yttrium scandium gallium telluride (Y3Sc3Ga2Te10) (C2, no. 5); ML-r2SCAN+rVV10; electron effective mass: 0.57 m_e
strontium tantalum fluoride (SrTaF6) (R-3m, no. 166); ML-r²SCAN; electron effective mass: 9.4 m_e
potassium strontium nickel fluoride (K3SrNi2F9) (C2/c, no. 15); ML-r2SCAN+U; electron effective mass: 19.2 m_e
Ba2CrO4·2H2O (P212121, no. 19); ML-r²SCAN; electron effective mass: 20.9 m_e
rubidium lithium titanium antimonide (Rb2LiTiSb2) (Ibam, no. 72); ML-r2SCAN+rVV10; electron effective mass: 1.65 m_e
K3OCl (Pm-3m, no. 221); ML-r2SCAN+rVV10; electron effective mass: 0.44 m_e
Co3W4O3F10 (R-3, no. 148); ML-r2SCAN+U; electron effective mass: 10.9 m_e
Sc3InGeS6O2 (P63, no. 173); ML-r²SCAN; electron effective mass: 1.90 m_e
Sr3Bi(InO3)3 (R-3, no. 148); ML-r²SCAN; electron effective mass: 0.72 m_e
TlGa2BiSe6 (C2/c); ML-r2SCAN+rVV10; electron effective mass: 0.41 m_e
C12H9F3N2Si (P-1, no. 2); ML-r2SCAN+rVV10; electron effective mass: 4.8 m_e
CsZnScSe3 (Cmcm); ML-r2SCAN+rVV10; electron effective mass: 0.96 m_e
strontium molybdenum oxide (SrMo2O4) (P21/m, no. 11); ML-HSE; electron effective mass: 1.37 m_e
Mg2Se3O8 (C2/c, no. 15); ML-r²SCAN; electron effective mass: 2.75 m_e
CaFeV2O8 (C2/c); ML-r²SCAN; electron effective mass: 6.6 m_e
rubidium nickel neptunium oxide (Rb2NiNp3O12) (C2/m, no. 12); ML-r2SCAN+U; electron effective mass: 10.4 m_e